Li3Mg2HgAs3 (Imm2, #44) was studied in ML-DD-RSH-CAM with spin-orbit coupling, where its predicted band gap equals 1.32 eV. Within ML-HSE06, BeIrAl2O6 (I41/amd, #141) is found to have a predicted band gap of 1.30 eV. Within ML-HSE06, CsAgMgSe2 (Cmme, #67) is found to have a predicted band gap of 3.03 eV. Rb3TlW2O8 (Pbcm, #57) was studied in ML-HSE06, where its predicted band gap equals 5.31 eV. Within ML-HSE06, Cs2LiAlF6 (R3) is found to have a predicted band gap of 9.29 eV. Within ML-HSE06, Ca4Be2GaCu2SbO12 (P-1) is found to have a predicted band gap of 3.81 eV. Within ML-HSE06, MgZr(BO3)2 (R-3) is found to have a predicted band gap of 6.24 eV. ZnSnWO6 (P312, #149) was studied in ML-DD-r2SCANH with spin-orbit coupling, where its predicted band gap equals 4.35 eV. Within ML-HSE06, AgCoF4 (P21/c, #14) is found to have a predicted band gap of 1.78 eV. Within ML-HSE06, Cs2Sb3Te6 (C2/m) is found to have a predicted band gap of 0.00 eV. Within ML-HSE06, V2O5 (Cc) is found to have a predicted band gap of 2.92 eV. Within ML-HSE06, HgSn12Se24 (R-3, #148) is found to have a predicted band gap of 0.03 eV. Within ML-HSE06, KY3O2NI3 (Fmmm, #69) is found to have a predicted band gap of 3.21 eV. Cu2Mg3Cl8 (C2/m) was studied in ML-DD-r2SCANH with spin-orbit coupling, where its predicted band gap equals 6.11 eV. Within ML-HSE06, Hg2Mg3O4(OH)Cl (C2/m, #12) is found to have a predicted band gap of 3.35 eV. Within ML-HSE06, W3Ni2Pd3 (Pmmm, #47) is found to have a predicted band gap of 0.00 eV. Within ML-HSE06, C30H24N4O2 (P1) is found to have a predicted band gap of 3.57 eV. Within ML-HSE06, K2LiMnP2 (Ibam, #72) is found to have a predicted band gap of 0.00 eV. PbPr2Ge2O8 (Cc, #9) was studied in ML-GW (G0W0@HSE06) (remark: 4f levels left out), where its predicted band gap equals 5.98 eV. Within ML-HSE06, KRb2HgH5 (I4/mcm, #140) is found to have a predicted band gap of 3.77 eV. BiCaO3 (R3, #146) was studied in ML-DD-RSH-CAM with spin-orbit coupling, where its predicted band gap equals 3.54 eV. Within ML-HSE06, Co2PdI6F3 (P63, #173) is found to have a predicted band gap of 0.24 eV. Within ML-HSE06, P4CrO4 (P21/c, #14) is found to have a predicted band gap of 2.11 eV. Cd(ONa)Cl (P63mc) was studied in ML-HSE06, where its predicted band gap equals 3.22 eV.